These calculated values have been blurred a little, so none is exact.

When In on Ga's site next to In on Ga's site in wurtzite GaN (P63mc) is treated with approximate HSE06, the pairing energy for neutral defects (> 0 is attractive) is about -0.2 eV.
Next is the (Lu$_\text{Hf}$ + F$_\text{O}$) complex in monoclinic hafnium oxide, where approximate HSE06 puts the pairing energy for neutral defects (> 0 is attractive) at about 5.37 eV.
[approximate HSE06] The pairing energy for neutral defects (> 0 is attractive) for the (Sn$_\text{C}$ + Sn$_\text{C}$) complex in C (carbon) (Fd-3m, #227) (remark: Sn_C–Sn_C(0) may not be converged) is -4.25 eV.
Modelling the (Sr$_\text{Hf}$ + Ca$_\text{Hf}$) complex in monoclinic hafnium oxide (remark: the host may rearrange around Ca_Hf–Sr_Hf(0); the host may rearrange around Ca_Hf(0); the host may rearrange around Sr_Hf(0)) with approximate HSE06, one finds that the pairing energy for neutral defects (> 0 is attractive) is 0.2 eV.
With approximate HSE06, the pairing energy for neutral defects (> 0 is attractive) for the (H$_\text{i}$ + B$_\text{Ge}$) complex in zinc-blende SiGe (an ordered alloy) is about 2.1 eV.
For the (C$_\text{As}$ + Be$_\text{Ga}$) complex in CuAu-I ordered InGaAs$_2$ (P-4m2, #115, an ordered alloy), approximate HSE06 gives the pairing energy for neutral defects (> 0 is attractive) as about -0.27 eV.
Question: For B on Si's site next to a vacancy of O in HfSiO4 (I41/amd), what is the pairing energy for neutral defects (> 0 is attractive) in approximate HSE06? Answer: 3.3 eV.
In this work, the pairing energy for neutral defects (> 0 is attractive) for the (Na$_\text{Sn}$ + In$_\text{Sn}$) complex in α-tin monoxide at the approximate HSE06 level is about 0.47 eV.
Question: For the (V$_\text{As}$ + B$_\text{Ga}$) complex in GaAs (gallium arsenide) (remark: B_Ga–v_As can rearrange into a lower defect; v_As can rearrange into a lower defect), what is the pairing energy for neutral defects (> 0 is attractive) in approximate HSE06? Answer: about -0.1 eV.
The approximate HSE06 result for the pairing energy for neutral defects (> 0 is attractive) of the (Hf$_\text{In}$ + Al$_\text{Ga}$) complex in InGaZnO$_4$ (IGZO) (P2/m, #10, an ordered alloy) is 0.15 eV.
Estimated pairing energy for neutral defects (> 0 is attractive) for Ag on Zn's site next to Li on Zn's site in wurtzite ZnO (P63mc) (remark: a level of Li_Zn(0) may be missing; Li_Zn probably holds its hole too weakly here) (approximate HSE06): 0.70 eV.
